# ML estimates for materials that may not exist (not first-principles results)

With ML-r2SCAN meta-GGA, we obtain for tetragonal Al<sub>2</sub>Mo<sub>3</sub>Hf (P4/mmm, no. 123) a bulk modulus B of 176 GPa.
With ML-HSE06 hybrid DFT, we obtain for orthorhombic CaH<sub>4</sub>S<sub>2</sub>I<sub>2</sub> (Cmm2, no. 35) a predicted energy gap of 4.9 eV.
Calculations on the (110) surface of MgYHf2 (P4/mmm) with ML-r2SCAN meta-GGA yield an E<sub>surf</sub> of 1.3 J/m^2.
With ML-r2SCAN+rVV10, we obtain for orthorhombic SnB<sub>4</sub>S<sub>7</sub> (Pmn2<sub>1</sub>, no. 31) an electron effective mass m* of 0.6 mₑ.